Estimates for ideal, clean interfaces

At the surrogate r2SCAN+rVV10 level, P6/mmm LaCu2(0001) grown on P43212 SiO2(100) (remark: this method failed a lab check: work of separation) shows an ideal work of separation (W_sep) of 3.4 J/m^2.

At the surrogate r2SCAN+rVV10 level, I4/m Nb5Te4(110) grown on Pm-3n Nb3Sn(100) shows an ideal work of separation (W_sep) of 1.79 J/m^2.

At the surrogate r2SCAN+rVV10 level, Pm-3m CoGa(110) grown on P-3m1 TiSe2(0001) shows an ideal work of separation (W_sep) of 0.73 J/m^2.

At the surrogate r2SCAN+rVV10 level, R-3m NaN3(01-12) on P4/nmm LiOH(001) shows an ideal work of separation (W_sep) of 0.24 J/m^2.

According to surrogate r2SCAN+rVV10, Fd-3m ZrMo2(111) grown on Fm-3m PtIn2(111) has an ideal work of separation (W_sep) of 3.11 J/m^2.

At the surrogate r2SCAN+rVV10 level, Fm-3m NdTe(100) grown on Fm-3m HfB12(100) shows an ideal work of separation (W_sep) of 1.95 J/m^2.

At the surrogate r2SCAN+rVV10 level, P63cm GdInO3(10-10) on P63cm YInO3(10-10) shows an ideal work of separation (W_sep) of 3.11 J/m^2.

At the surrogate r2SCAN+rVV10 level, P4/mmm FePt(101) grown on P4132 Ta3Al2C(100) shows an ideal work of separation (W_sep) of 3.74 J/m^2.

At the surrogate r2SCAN+rVV10 level, Pnma TiB(001) grown on Fm-3m ZrO2(110) (remark: this method failed a lab check: work of separation) shows an ideal work of separation (W_sep) of 2.38 J/m^2.

According to surrogate r2SCAN+rVV10, Ce(111) on a Ta2O5(111) (B-type pentoxide structure) substrate (remark: this method failed a lab check: a work of adhesion's change between two substrates) has a separation work of 2.14 J/m^2.

According to surrogate r2SCAN+rVV10, Pm-3m YbIn(110) grown on Imm2 SrSi6N8(010) (remark: this method failed a lab check: work of separation) has an ideal work of separation (W_sep) of 1.69 J/m^2.

According to surrogate r2SCAN+rVV10, CuAu(101) on a CoSi2(111) (fluorite structure) substrate (remark: this method has passed no lab check, and failed one on pairs that react) has a separation work of 2.84 J/m^2.

At the surrogate r2SCAN+rVV10 level, Fm-3m CaS(100) grown on Pa-3 MgTe2(110) shows an ideal work of separation (W_sep) of 0.42 J/m^2.

According to surrogate r2SCAN+rVV10, P63/m LaBr3(10-10) grown on I4/mmm CaO2(001) has an ideal work of separation (W_sep) of 0.21 J/m^2.

According to surrogate r2SCAN+rVV10, Fd-3m YRh2(100) grown on P-421c Pd4Se(001) has an ideal work of separation (W_sep) of 4.49 J/m^2.

At the surrogate r2SCAN+rVV10 level, P4/mmm TiAl(110) grown on Pm-3m TiRu(100) shows an ideal work of separation (W_sep) of 4.93 J/m^2.

According to surrogate r2SCAN+rVV10, Pm-3m PdCu3(100) grown on Cmcm La3TaO7(001) (remark: this method failed a lab check: work of separation) has an ideal work of separation (W_sep) of 1.13 J/m^2.

According to surrogate r2SCAN+rVV10, Fd-3m YNi2(110) on I4/mmm In(001) has an ideal work of separation (W_sep) of 2.63 J/m^2.

According to surrogate r2SCAN+rVV10, R-3m As(0001) on Fm-3m La(111) has an ideal work of separation (W_sep) of 1.72 J/m^2.

At the surrogate r2SCAN+rVV10 level, I4/mcm Pt3Ge(211) grown on Fd-3m LaRh2(111) shows an ideal work of separation (W_sep) of 3.42 J/m^2.

According to surrogate r2SCAN+rVV10, P4/nmm HfSiS(001) on Fm-3m Ni(110) has an ideal work of separation (W_sep) of 2.15 J/m^2.

According to surrogate r2SCAN+rVV10, Ca(001) on SrO-ended SrTiO3(001) (cubic perovskite structure) (remark: this method failed a lab check: a work of adhesion's change between two substrates) has a separation work of 0.64 J/m^2.

According to surrogate r2SCAN+rVV10, R-3 BaSnF6(10-10) on P42/nmc ZrO2(001) has an ideal work of separation (W_sep) of 1.22 J/m^2.

According to surrogate r2SCAN+rVV10, P-4m2 AlInAs2(100) [zincblende (110)] grown on P2/c ScTaO4(110) has an ideal work of separation (W_sep) of 0.9 J/m^2.

At the surrogate r2SCAN+rVV10 level, Be(0001) on a ZnTiO3(10−14) (ilmenite structure) substrate (remark: this method failed a lab check: a work of adhesion's change between two substrates) shows a separation work of 1.39 J/m^2.

At the surrogate r2SCAN+rVV10 level, P-3m1 HfTe2(0001) grown on P63/mmc Pt2B(10-10) shows an ideal work of separation (W_sep) of 0.88 J/m^2.

According to surrogate r2SCAN+rVV10, Fm-3m PbF2(111) grown on P21/m V2O5(001) has an ideal work of separation (W_sep) of 0.25 J/m^2.

At the surrogate r2SCAN+rVV10 level, Cmcm TaB(010) grown on Fm-3m LaSb(100) shows an ideal work of separation (W_sep) of 3.1 J/m^2.

At the surrogate r2SCAN+rVV10 level, Pna21 MgSiN2(100) grown on P-3m1 Sm2O2S(01-11) shows an ideal work of separation (W_sep) of 1.69 J/m^2.

According to surrogate r2SCAN+rVV10, C2/m TaAs2(20-1) grown on Cmcm ZrGe2(010) has an ideal work of separation (W_sep) of 2.4 J/m^2.

According to surrogate r2SCAN+rVV10, I4/mmm NbGa3(001) on I-42m Cu2CdSiTe4(103) (remark: this method failed a lab check: work of separation) has an ideal work of separation (W_sep) of 1.58 J/m^2.

At the surrogate r2SCAN+rVV10 level, Ni(001) on a Sc-terminated ScB2(11−21) (aluminium diboride structure) substrate (remark: this method has passed no lab check, and failed one on pairs that react) shows a separation work of 3.9 J/m^2.